A fitted model's guesses for materials that may not exist (not first-principles results)

Calculations on a-Te0.66As0.12Si0.11S0.11 with ML-r2SCAN with HSE06's shift (remark: a learned potential made the glass; this method failed a lab check) yield an estimated Tauc gap of 0.73 eV.
With ML-r2SCAN with HSE06's shift, we obtain for a-GeSiOx (Ge:Si = 97:3) (remark: a learned potential made the glass; this method failed a lab check) an estimated Tauc gap of 4.93 eV.
Calculations on amorphous silicon lithium oxynitride (Si0.52Li0.48O1.132N0.098) with ML-r2SCAN with HSE06's shift (remark: a learned potential made the glass; this method failed a lab check) yield an estimated Tauc gap of 6.15 eV.
With ML-r2SCAN with HSE06's shift, we obtain for a-Si0.48Al0.38P0.14O1.88 (remark: a learned potential made the glass; this method failed a lab check) an estimated Tauc gap of 6.79 eV.
Calculations on amorphous silicon boron tantalum oxynitride (Si0.78B0.17Ta0.05O0.322N1.079) with ML-r2SCAN with HSE06's shift (remark: a learned potential made the glass; this method failed a lab check) yield an estimated Tauc gap of 3.89 eV.
Calculations on amorphous hafnium yttrium magnesium oxynitride (Hf0.67Y0.18Mg0.15O0.936N0.55) with ML-r2SCAN with HSE06's shift (remark: a learned potential made the glass; this method failed a lab check) yield an estimated Tauc gap of 3.54 eV.
Calculations on amorphous Hf45Ta42W13 oxide with ML-r2SCAN with HSE06's shift (remark: a learned potential made the glass; this method failed a lab check) yield an estimated Tauc gap of 4.36 eV.
With ML-r2SCAN with HSE06's shift, we obtain for a-Ge0.64Al0.36O1.82 (remark: a learned potential made the glass; this method failed a lab check) an estimated Tauc gap of 4.50 eV.
Calculations on amorphous Al39Mg34La17Ni10 oxide with ML-r2SCAN with HSE06's shift (remark: a learned potential made the glass; this method failed a lab check) yield an estimated Tauc gap of 5.01 eV.
Calculations on a-Zr0.61Mg0.25Si0.14O1.75 with ML-r2SCAN with HSE06's shift (remark: a learned potential made the glass; this method failed a lab check) yield an estimated Tauc gap of 5.34 eV.
With ML-r2SCAN with HSE06's shift, we obtain for a-Se0.56Te0.44 (remark: a learned potential made the glass; this method failed a lab check) an estimated Tauc gap of 0.79 eV.
Calculations on a-Se0.38Te0.34Sn0.28 with ML-r2SCAN with HSE06's shift (remark: a learned potential made the glass; this method failed a lab check) yield an estimated Tauc gap of 0.60 eV.
With ML-r2SCAN with HSE06's shift, we obtain for amorphous Ta71Hf19Si10 oxide (remark: a learned potential made the glass; this method failed a lab check) an estimated Tauc gap of 4.80 eV.
With ML-r2SCAN with HSE06's shift, we obtain for a-ZrSiOx (Zr:Si = 87:13) (remark: a learned potential made the glass; this method failed a lab check) an estimated Tauc gap of 5.17 eV.
With ML-r2SCAN with HSE06's shift, we obtain for amorphous Cu62Mo38 oxide (remark: a learned potential made the glass; this method failed a lab check) an estimated Tauc gap of 3.72 eV.
Calculations on a-S0.56Te0.21Ge0.15Sb0.08 with ML-r2SCAN with HSE06's shift (remark: a learned potential made the glass; this method failed a lab check) yield an estimated Tauc gap of 1.35 eV.